# Neural-network predictions for materials that may not exist

Crystal, Space group, Case, Theory, Remark, Result
"interface of InxAl1−xP (x = 0.9375) with In0.0625Al0.9375As0.5625Sb0.4375, strained to InP (001)", -, -, ML-HSE06 + SOC, this method failed a lab check, electron barrier from the first layer into the second 0.54 eV
"amorphous SiO2/HfO2 with a mixed-oxide dipole layer (75% B, 25% Gd)", -, -, ML-r2SCAN meta-GGA, a learned potential made the glass; this method failed a lab check; the HfO2 is largely crystalline, threshold shift -0.263 V
I4/mmm Ba2ZrO4 (001)/F-43m InAs (110) heterojunction, -, -, ML-r2SCAN+rVV10 with HSE06 band edges, -, valence offset (film less substrate) -1.89 eV
Ba3CeS7, Imm2, -, ML-r2SCAN+rVV10, -, mean lattice thermal conductivity with one isotope of each element at 300 K by the Boltzmann equation in r2SCAN 2.42 W/(m K)
amorphous Sr33Si24Ta22Y21 oxide, -, -, an ML model of a learned potential, -, density 5.05 g/cm³
Ba2Co2Cd2Te5, C2/m, "neutral missing Te atom, Te-rich", ML-r2SCAN meta-GGA, -, formation energy 2.36 eV
ZrNb2AlNiTe4, P-31m, -, ML-r2SCAN+rVV10, -, plasma frequency 1.88 eV
Cd(0001) on HfSi(210) (FeB structure), -, -, ML-r2SCAN+rVV10, this method failed a lab check, work of separation 1.48 J/m²
Pm-3m FeNi3 (100) on Fm-3m Na2Se (111), -, -, ML-r2SCAN+rVV10 with HSE06 band edges, this method failed a lab check, electron barrier 0.12 eV
LaRu3Pa2, P6/mmm, -, ML-DFT-LDA, -, bulk modulus 152 GPa
"interface of CdS1−xSex (x = 0.3125) with Al0.0625Ga0.9375P0.875Sb0.125, strained to GaAs (001)", -, -, ML-HSE06 + SOC, this method failed a lab check, hole barrier from the first layer into the second -0.96 eV
90.7SnO2·9.3B2O3 glass, -, -, ML-r2SCAN+rVV10, a learned potential made the glass, formation energy -1.81 eV/atom
Ge6Si5As24Se11S54 glass, -, -, an ML model of a learned potential, -, density 2.83 g/cm³
NaBaGdMo3O12, P21/c, -, ML-r2SCAN+U, without LO-TO splitting, highest zone-center phonon 957 cm-1
LaY2Pt2AgIn3, Amm2, -, ML-r2SCAN meta-GGA, -, mean linear thermal expansion at 300 K 12.8 ppm/K
Yb2ScNbO6, Fm-3m, -, ML-r2SCAN meta-GGA, -, shear modulus 85 GPa
Fm-3m NaBr (100) with an I4mm BaSrTi2O6 (110) [perovskite (100)] overlayer, -, -, ML-r2SCAN+rVV10, this method failed a lab check, work of separation 0.89 J/m²
Sr2YFe2CrO7, Ima2, "Sr migration by the vacancy mechanism, charge: 2, path: the easiest", ML-r2SCAN+U on a learned potential's paths, -, migration barrier 1.60 eV
Cs3KHf2O6, P21/m, "missing K atom, in the growth that favours it most", ML-r2SCAN with HSE06 band edges, further charges may be stable, formation energy with Fermi level in mid gap 0.10 eV
Si3Ga7, Im-3m, "Ga/Si site exchange, charge: 0", ML-r2SCAN meta-GGA, -, energy to exchange two nearby atoms 0.13 eV
Ga31Si6Sb46Te17 glass, -, -, ML-HSE06 hybrid DFT, a learned potential made the glass, predicted gap without tail states 1.40 eV
"interface of BaHfxTi1−xO3 (x = 0.75) with LaScxLu1−xO3 (x = 0.75), strained to SrHf0.5Ti0.5O3 (001)", -, -, an ML model of a dielectric-dependent hybrid + SOC, this method failed a lab check, hole barrier from the first layer into the second -0.51 eV
Ho2Tm2Nb2Ir5, R-3m, -, ML-r2SCAN meta-GGA, -, shear modulus 67 GPa
33.8Al2O3·27.3HfO2·28.8SrO·10.1Y2O3 glass, -, -, ML-r2SCAN+rVV10, a learned potential made the glass, formation energy -3.45 eV/atom